Estimates, from a fitted model

# ML-estimated band gap [electron volts]; ML-estimated Debye temperature Θ_D [kelvins]; ML-estimated volume per atom [Å³]
Zn<sub>3</sub>O<sub>2</sub>Cl<sub>2</sub> | 4.21 283 16.4
RbBaAs5O9 | 3.60 248 17.5
Ca<sub>5</sub>Ta<sub>4</sub>O<sub>15</sub> | 4.47 449 12.5
Ba<sub>3</sub>Ga<sub>6</sub>H<sub>16</sub>O<sub>20</sub> | 4.94 357 10.7
Cd3Te2Cl2 (space group I213) | 2.66 150 29
K<sub>2</sub>Mo<sub>2</sub>Se<sub>1.94</sub>Te<sub>0.06</sub>O<sub>11</sub> | 3.27 277 15.4
SrAlSbO | 1.74 296 23
AlSiAgSe4 | 2.90 227 24
As<sub>2</sub>Pb<sub>3</sub>S<sub>8</sub> | 1.86 176 25
CdSiAg2S4 (space group Pmn21) | 2.68 227 22
BaFeO<sub>2</sub> | 1.71 337 16.1
Ni<sub>2</sub>Ag<sub>15</sub>As<sub>3</sub>Se<sub>12</sub>Br<sub>10</sub> | 1.35 143 24
In<sub>0.53</sub>Ga<sub>0.37</sub>Al<sub>0.1</sub>As<sub>0.95</sub>Bi<sub>0.05</sub> | 0.74 268 26
P<sub>0.2</sub>Si<sub>0.8</sub>S (space group P2<sub>1</sub>/c) | 2.73 266 23
PPdS0.71Te0.29 | 1.14 262 18.5
GaSe<sub>0.51</sub>Te<sub>0.49</sub> | 1.68 193 27
SiMoO4 | 1.91 655 10.4
K<sub>6</sub>NaGdPtCl<sub>12</sub> | 3.07 190 29
Co<sub>3</sub>Sn<sub>1.22</sub>In<sub>0.78</sub>S<sub>2</sub> | 0.31 351 15.7
SrSn<sub>2</sub>S<sub>5</sub> | 2.09 244 24
Ce2EuCoS5 | 1.08 277 22
Sr15In3B4Cl3O24 | 4.18 347 15.7
NaMg<sub>2</sub>Nb<sub>3</sub>O<sub>10</sub> | 3.83 506 12.1
KP3Sb2SnZn5 | 0.65 254 23